A fitted model's guesses for materials that may not exist (not calculations):

formula	method	work per unit area to rigidly separate the interface [J/m^2]
ZrSiTe/1L WSi₂N₄	ML-r²SCAN+rVV10	0.29
Pd(100)/1L SnS₂	ML-r²SCAN+rVV10	2.22
Fe(110)/1L MoSSe (Se side down)	ML-r²SCAN+rVV10	1.38
Rh(100)/1L PtSe₂	ML-r²SCAN+rVV10	1.95
Cu₃Au(111)/1L WSSe (Se side down)	ML-r²SCAN+rVV10	0.65
Pd(111)/1L PtS₂	ML-r²SCAN+rVV10	1.75
Hf(0001)/1L GaTe	ML-r²SCAN+rVV10	1.83
ZrN(100)/1L Bi₂Se₃	ML-r²SCAN+rVV10	1.71
Pd(100)/1L WSi₂N₄	ML-r²SCAN+rVV10	0.71
Ca₂N/1L SnS	ML-r²SCAN+rVV10	2.32
Rh(100)/1L MoSSe (S side down)	ML-r²SCAN+rVV10	1.87
Mo(111)/1L SnS	ML-r²SCAN+rVV10	3.86
IrTe₂/1L ZrSe₂	ML-r²SCAN+rVV10	0.30
monolayer MoSi2N4 on Al(100)	ML-r²SCAN+rVV10	0.30
1T-TaS₂/1L PtS₂	ML-r²SCAN+rVV10	0.28
Cu(111)/1L GaS	ML-r²SCAN+rVV10	0.61